Estimated by a model fitted to DFT

Q: What does surrogate r2SCAN+rVV10 give for Im-3m Cr(110) on P21/c XeF4(10-2) (remark: this method failed a lab check: work of separation)?
A: The work of separation is 8.09 J/m².

Q: What does surrogate r2SCAN+rVV10 give for HgI2 (001) with a PtSi (011) overlayer (remark: this method failed a lab check: work of separation)?
A: The work of separation is 0.67 J/m².

Task: estimate the surrogate r2SCAN+rVV10 result for TbZn (111) with a MgPd (111) overlayer.
Answer: work of separation 2.87 J/m²

Q: What does surrogate r2SCAN+rVV10 give for SnO2 (100) with a RuGe (100) overlayer?
A: The work of separation is 1.47 J/m².